- technetium(0001) (P63/mmc) on top of tin diselenide (0001) (P-3m1): ML-r2SCAN+rVV10 with HSE06 band edges (remark: this method failed a lab check) Schottky barrier height for electrons 0.24 eV
- TmAu(111) (Pm-3m) on top of zirconia(111) (Fm-3m): ML-r2SCAN+rVV10 with HSE06 band edges (remark: this method failed a lab check; 4f levels left out) Schottky barrier height for electrons 0.61 eV
- nickel disilicide (110) (Fm-3m) on top of AlInAs2(001) (P-4m2) [zincblende (100)]: ML-r2SCAN+rVV10 with HSE06 band edges (remark: this method failed a lab check) Schottky barrier height for electrons 0.86 eV
- yttrium disilicide (001) (I41/amd) on top of gallium phosphide (111)B (F-43m), coincidence cell 2: ML-r2SCAN+rVV10 with HSE06 band edges (remark: this method failed a lab check) Schottky barrier height for electrons 1.44 eV
- Fm-3m Al(111) on Pnma SnSe(100): ML-r2SCAN+rVV10 with HSE06 band edges (remark: this method failed a lab check) Schottky barrier height for electrons 0.35 eV
- titanium disilicide (021) (Cmcm) on top of chromium nitride (100) (Fm-3m): ML-r2SCAN+rVV10 with HSE06 band edges (remark: this method failed a lab check) Schottky barrier height for electrons 0.47 eV
- iridium(100) (Fm-3m) on top of lanthanum tantalate (100) (P21/c), coincidence cell 3: ML-r2SCAN+rVV10 with HSE06 band edges (remark: this method failed a lab check) Schottky barrier height for electrons 1.40 eV
- platinum(100) (Fm-3m) on top of aluminum phosphate (0001) (P3121): ML-r2SCAN+rVV10 with HSE06 band edges (remark: this method failed a lab check) Schottky barrier height for electrons 3.92 eV
- magnesium(10-10) (P63/mmc) on top of tin monoxide (001) (P4/nmm): ML-r2SCAN+rVV10 with HSE06 band edges (remark: this method failed a lab check) Schottky barrier height for electrons -0.23 eV
- ruthenium(10-10) (P63/mmc) on top of lutetium oxide (110) (Ia-3): ML-r2SCAN+rVV10 with HSE06 band edges (remark: this method failed a lab check) Schottky barrier height for electrons 2.20 eV
- TiW(110) (Fd-3m) [bcc (110)] on top of barium titanate (100) (Amm2): ML-r2SCAN+rVV10 with HSE06 band edges (remark: this method failed a lab check) Schottky barrier height for electrons 0.25 eV
- Pnnm Ti2Se(010) on F-43m CdTe(100): ML-r2SCAN+rVV10 with HSE06 band edges (remark: this method failed a lab check) Schottky barrier height for electrons 0.17 eV